Surrogate-model predictions

4H-CSi [P6₃mc], vacancy-assisted diffusion of substitutional Cd on Si sites, net charge -4 by surrogate HSE06 -> migration barrier 3.75 eV
monoclinic O₂Zr [P2₁/c], (W_Zr–Ga_Zr) defect complex by ML-estimated HSE06 (remark: shallow levels aren't counted) -> transition level above valence band (-2/-3) 5.18 eV
monoclinic HfO₂ [P2₁/c], (W_Hf–C_Hf) defect complex by ML-HSE06 -> binding energy (positive if they attract) (C_Hf(-4) + W_Hf(-1) → C_Hf–W_Hf(-5)) 0.18 eV
diamond cubic Si [Fd-3m], Zn on Si's site next to interstitial Mn by ML-predicted HSE06 -> binding energy (positive if they attract) (Fermi level at the valence band's top) 1.71 eV
alpha-quartz SiO2 [P3221], Al on Si's site next to interstitial Li by surrogate HSE06 -> binding energy (positive if they attract) (Al_Si(0) + Li_i(+1) → Al_Si–Li_i(+1)) 0.27 eV
α-Al₂O₃ [R3̄c], (B_Al–Ag_Al) defect complex by ML-estimated HSE06 (remark: shallow levels aren't counted) -> transition level below conduction band (+1/0) 7.33 eV